Properties predicted by machine learning for known or invented materials (not simulated directly)

| crystal | symmetry | method | remark | estimated band gap [eV] |
|---|---|---|---|---|
| NH4CdPO4·H2O | Pnma | ML-HSE06 | - | 5.5 |
| CuCsPo3Se | P212121 | ML-GW (G₀W₀@r2SCAN) | - | 0.8 |
| Ta6Ra3Rb4O20 | P-3c1 | ML-HSE06 | - | 4.1 |
| W2H4N5NaO6 | C2/c | ML-HSE06 | - | 4.2 |
| RbSr2AlO6 | I4/m | ML-HSE06 | - | 4.7 |
| Ho4YAs3O16 | R-3 | ML-DD-r2SCANH | 4f levels left out | 7.2 |
| AuCu2LiTm4Sr4Te6Se6 | Pm | ML-HSE06 | 4f levels left out | 1.3 |
| PaIn2HgBr6 | C2 | ML-G0W0 with spin-orbit coupling | - | 2.9 |